## MgTe–Hg0.375Cd0.625S0.3125Te0.6875 heterointerface, coherently strained to (001)-oriented CdTe
ML-HSE06 with spin–orbit coupling results
remark: this method failed a lab check
ΔEv (first layer relative to the second layer): -0.69 eV

## RbHB2P2O9 (P21/c)
ML-DFT-r2SCAN results
high-frequency dielectric constant ε∞: 2.36

## Ga3Ni12Co (P4/mmm, No. 123)
ML-DFT-r2SCAN results
Drude plasma energy ħΩ_p: 3.77 eV

## hexagonal MgB2(10-10) grown on cubic BaS(100)
ML-r²SCAN+rVV10 results
remark: this method failed a lab check
work of separation W_sep: 1.12 J/m^2

## a-Ta0.6Ti0.13Ba0.14Nb0.13O2.225
ML-DFT-r2SCAN results
remark: a learned potential made the glass
static dielectric constant: 19.6

## amorphous SiO2/crystalline Zr3NbC4 interface
ML-DFT-r2SCAN results
remark: a learned potential made the glass; this method failed a lab check
effective metal work function: 3.95 eV

## Sn (I41/amd, No. 141), Nb in dilute solid solution
ML-DFT-r2SCAN results
E_sol relative to the pure solute element: 1.62 eV

## ZnCaTeS (R3m, No. 160)
ML-DFT-r2SCAN results
isotropic average of the lattice thermal conductivity tensor at room temperature without isotopic disorder (phonon Boltzmann equation, r2SCAN meta-GGA): 3.7 W/(m K)

## Ga10Te4S6O5 (C2, No. 5)
ML-DFT-r2SCAN results
static εr: 9.8

## a-Sn0.46Si0.29In0.25O1.875
ML-DFT-r2SCAN results
remark: a learned potential made the glass
static dielectric constant: 11.5

## YSnTe2Pd9Se (Pmm2)
ML-DFT-r2SCAN results
Drude plasma energy ħΩ_p: 3.14 eV

## HfO7N2 (R-3, No. 148)
ML-r²SCAN+rVV10 results
ΔEf: -1.26 eV per atom